Neural-network predictions for known or invented materials:

Crystal; Space group; Method; Result
orthorhombic ScFe2GeC; Cmcm; ML-r²SCAN; mean linear thermal expansion at 300 K 9 ppm/K
NbIr–AlN(0001) interface; -; ML-r²SCAN; interface energy 2.1 J/m²